Surrogate-model predictions

Task: estimate the ML-HSE06 result for the B_Cu-V_O pair in cuprite Cu2O.
Answer: pair binding energy (B_Cu(+2) + v_O(0) → B_Cu–v_O(+2)) 0.02 eV

Task: estimate the surrogate HSE06 result for the Ga_Al-Se_N pair in wurtzite AlN (space group P63mc).
Answer: E_B (neutral) 0.34 eV

Task: estimate the surrogate HSE06 result for a nearest-neighbor pair of a copper interstitial and a scandium atom occupying a zinc site in zinc-blende ZnS.
Answer: binding energy with pair and constituents neutral 1.46 eV

Q: What does surrogate HSE06 give for Al on In's site next to Na on In's site in zinc-blende InP?
A: The binding energy associated with Al_In(0) + Na_In(-2) → Al_In–Na_In(-2) is 0.03 eV.

Task: estimate the ML-HSE06 result for substitutional Be on the Ge site with a single Ga atom replacing Ge as its nearest neighbour in germanium.
Answer: binding energy of the complex formed via Be_Ge(-2) + Ga_Ge(-1) + 2 h⁺ → Be_Ge–Ga_Ge(-1) -0.23 eV

Task: estimate the ML-HSE06 result for B on Hf's site next to Li on Hf's site in monoclinic HfO2 (space group P21/c).
Answer: binding energy associated with B_Hf(-1) + Li_Hf(-1) → B_Hf–Li_Hf(-2) 1.06 eV

Task: estimate the ML-estimated HSE06 result for a nearest-neighbor pair of interstitial hydrogen and substitutional sulfur on the oxygen sublattice in tetragonal SnO.
Answer: binding energy (positive if they attract) (between neutral defects) 0.15 eV

Task: estimate the estimated HSE06 result for La in place of one Ti atom next to the Ti vacancy in rutile TiO2 (space group P42/mnm).
Answer: fixed-charge binding energy (q = -1) 0.59 eV

Task: estimate the ML-predicted HSE06 result for the C interstitial as a nearest neighbour of Hf occupying one Si site in β-Si3N4 (space group P63/m).
Answer: charge-conserving binding energy for Hf_Si(0) + C_i(0) → Hf_Si–C_i(0) 0.77 eV

Task: estimate the ML-HSE06 result for substitutional Ge on the Si sublattice paired with I at an O site in α-quartz SiO2.
Answer: E_B (neutral) 1.37 eV

Task: estimate the estimated HSE06 result for As on Ga's site next to Na on Ga's site in zinc-blende GaSb (space group F-43m).
Answer: pair binding energy (As_Ga(0) + Na_Ga(-2) → As_Ga–Na_Ga(-2)) 0.25 eV

Q: What does ML-estimated HSE06 give for a Ga_Si substitution paired with Hf substituting for Si in 4H-SiC?
A: The binding energy (positive if they attract) (Fermi level at the conduction band's bottom) is 0.01 eV.